Estimates, from a fitted model

For each compound: ML-estimated heat of formation [eV/atom]; ML-estimated Debye temperature [K]; ML-estimated heat conductivity [W/(cm K)]; ML-estimated shear modulus [GPa]
Dy3Bi = -0.61 180 0.0328 28.8
V4Sn11 = -0.07 250 0.0328 44.8
Cl3In = -1.40 170 0.0169 7.8
Li3Mg = -0.03 310 0.67 6.1
Li2Mn = 0.02 320 0.177 13.0
Mn2Fe7Cl6O14 = -1.49 320 0.0453 22.9
InGa3 = -0.04 190 0.54 16.6
AgYbF4 = -3.19 280 0.0172 28.4
tetragonal EuO8V2Y (I4_1/amd, No. 141) = -3.13 420 0.057 47.9
tetragonal SbS3 (P4_2/n, No. 86) = -0.22 210 0.0210 13.2
In5Te8Tl = -0.41 150 0.0051 11.8
monoclinic PdS4 (C2/c, No. 15) = -0.17 200 0.112 11.0
monoclinic CuH6SeO7 (Cc, No. 9) = -0.95 360 0.0192 16.7
Pt3Pb2 = -0.28 190 0.111 40.6
NaCu3S2 = -0.55 270 0.0085 21.5
Ta2O = -1.38 370 0.174 122
Ti2Ho2Si3O13 = -3.41 570 0.0356 78
CsAuBr4 = -0.88 97 0.00391 4.68
Gd3YbO6 = -3.82 370 0.0421 63
Sc5In3 = -0.53 290 0.0331 37.4
LiH2F3 = -2.20 390 0.0301 13.7
Nb0.765B1.9O0.1 = -0.77 850 0.68 210
Nd3V2P2H3O13 = -2.78 430 0.0190 47.3
Mo2S0.15Te0.85 = -0.15 230 0.0337 36.6
Gd4Sn3 = -0.83 210 0.0151 33.6
Sm2Co3Ga9 = -0.48 340 0.154 60
Ni2CoWO5 = -1.59 430 0.0438 71
RbMgI3 = -1.48 130 0.0052 7.2
Nd0.25Pr0.75CoO2.985 = -2.57 470 0.0329 88
Cs2PdBr4 = -1.44 110 0.0079 5.1
YbGe2 = -0.61 260 0.142 37.0
Na3Sn2Hg3Br13 = -1.02 120 0.00379 6.0